Machine-learning estimates, not calculations

Within estimated r²SCAN+rVV10, P6222 NbGe2(10-10)/Fd-3m LaNi2(100) is found to have a work of separation W_sep of 2.93 J m-2.